# Predictions of a model fitted to DFT for materials that may not exist (not calculations)

ML-r2SCAN+rVV10 with HSE06 band edges run on orthorhombic GdScO₃ (110) on monoclinic Y₂MoO₆ (100) (remark: 4f levels left out) finished: valence-band offset (GdScO₃ minus Y₂MoO₆) = -0.1 eV
ML-r2SCAN+rVV10 run on amorphous Bi43Ga42Sn15 oxide (remark: a learned potential made the glass) finished: mass density = 7.0 g/cm^3
ML-r2SCAN meta-GGA run on tetragonal Y₂RhH₂ (space group I4/mmm, #139) finished: modulus of rigidity (G) = 35 GPa
ML-r2SCAN+rVV10 run on monoclinic KPrSiSe₄ (space group P2₁, #4) finished: modulus of rigidity (G) = 14 GPa
ML-r2SCAN+rVV10 run on monoclinic Al₅BiP₄ (space group Cm, #8) finished: bulk modulus K = 79 GPa
ML-r2SCAN with HSE06 band edges run on Sr3OTe2 (space group C2/c), Sr vacancy (remark: further charges may be stable) finished: ε(0/-) − Ev = 0.6 eV
ML-r2SCAN meta-GGA run on SiO₂/HfO₂ (amorphous, oxide dipole layer with Ti/La = 50/50) (remark: a learned potential made the glass; this method failed a lab check; the HfO2 is largely crystalline) finished: ΔVt = -0.35 V
ML-r2SCAN meta-GGA run on Ru in Ni at 500 K finished: free energy change per solute atom on segregation from the bulk to grain boundaries = -0.2 eV